Estimates, from a fitted model

For each compound: ML-estimated bandgap [eV]; ML-estimated mean atomic volume [Å³ per atom]; ML-estimated thermal conductivity [W/(m K)]; ML-estimated volume modulus [GPa]; ML-estimated highest zone-center phonon frequency [cm^-1]
Ba3MnP4O15 2.56 14.23 2.26 66 1200
Sr3S3ClO8 5.40 15.79 1.57 53 1000
K2Sr3Si2S8 3.88 25.6 1.01 30.4 560
In4SnSe7 (indium tin selenide) 1.76 28.2 0.78 29.3 230
Mn2ZnS0.4O3.6 3.16 12.06 2.83 120 770
TiCo0.11Ni0.89O3 (titanium cobalt nickel oxide) 2.41 10.10 4.27 189 730
KGeAsS5 2.45 25.5 1.23 18.5 450
AsS3Br 2.21 25.9 1.39 12.9 440
SO5 5.03 15.83 2.23 6.3 1600
LiBi0.8Lu0.2W2O8 3.43 12.68 1.66 96 950
Li0.6Na0.4CrSe2 (lithium sodium chromium selenide) 1.06 19.21 1.69 53 310
Zn0.55S0.57Ga0.45P0.43 2.55 20.0 9.9 78 390
Ca3Sn2O7 4.64 12.76 3.68 147 700
Sc2TeSe2S10 1.78 24.8 1.35 20.0 470
ScAl4NO10 (P6222, No. 180) 5.16 11.28 3.97 139 1200
CsSn0.27Ge0.73Br3 2.27 36.6 0.402 15.0 200